These calculated values have been blurred a little, so none is exact

{"formula": "silicon", "case": "one Al atom in place of a host Si atom adjacent to one Al atom in place of a host Si atom", "xc": "approximate HSE06", "(0/-1) level measured from the valence band maximum [eV]": 0.1}
{"formula": "wurtzite AlN", "case": "Ge at a site normally held by Al immediately neighbouring the Ti-on-Al substitution", "xc": "approximate HSE06", "(+2/+1) level measured from the valence band maximum [eV]": 2.8}
{"formula": "monoclinic HfO2", "sg": "P21/c", "case": "Sn_Hf-W_Hf complex", "xc": "approximate HSE06", "location of ε(+1/0) above the valence band edge [eV]": 3.53}
{"formula": "BN", "sg": "F-43m", "case": "complex of a C_N substitution and the N vacancy", "xc": "approximate HSE06", "remark": "C_N–v_N can rearrange into a lower defect", "transition level above valence band (-1/-2) [eV]": 5.02}
{"formula": "α-Al2O3", "case": "C on O's site", "xc": "approximate HSE06", "remark": "C_O(+4) may not be converged", "energy of the +4/+3 transition above the valence band top [eV]": 1.61}
{"formula": "β-Ga2O3", "case": "1NN complex of the C-on-O substitution with Li at a site normally held by Ga", "xc": "approximate HSE06", "remark": "C_O–Li_Ga(-1) has rearranged away from the named sites", "ε(+2/-1) referenced to the valence band edge [eV]": 3.05}
{"formula": "cubic GaAs", "case": "one Mg atom in place of a host Ga atom and Cu substituting for Ga on neighbouring sites", "xc": "approximate HSE06", "transition level above valence band (-2/-3) [eV]": 1.11}
{"formula": "4H-SiC", "case": "Mg-on-Si substitution next to Ga on the Si sublattice", "xc": "approximate HSE06", "transition level above valence band (-1/-2) [eV]": 1.27}
{"formula": "diamond", "case": "nearest-neighbor pair of oxygen in place of one carbon atom and an oxygen atom occupying a carbon site", "xc": "approximate HSE06", "position of the +1/0 level above the VBM [eV]": 2.27}
{"formula": "monoclinic ZrO2", "case": "one Al atom in place of a host Zr atom with Ge at a site normally held by Zr as its nearest neighbour", "xc": "approximate HSE06", "E(-1/-3) − E_VBM [eV]": 3.94}